A fitted model's guesses (not calculations).

[ML-r2SCAN meta-GGA] Ni2B4Mo2Ru3W8 (R3): formation energy = -0.2 eV per atom
[ML-r2SCAN+rVV10] Sr3Ru2O7 (Cmmm): formation energy = -2.3 eV per atom
[ML-r2SCANh] K4MnF6 (R-3c): formation energy = -3.0 eV per atom
[ML-r2SCAN meta-GGA] Cs2(TeO2)2(SeO4)3 (P-421m): formation energy = -1.0 eV per atom
[ML-r2SCAN meta-GGA] CsNa(BF4)2 (R-3): formation energy = -3.2 eV per atom
[ML-r2SCAN meta-GGA] CaAu2P4 (Fddd): formation energy = -0.5 eV per atom
[ML-r2SCAN meta-GGA] Mg11Al6Fe (Cmcm): formation energy = 0.0 eV per atom
[ML-r2SCAN meta-GGA] Ta2PtAl3 (P63/mmc): formation energy = -0.7 eV per atom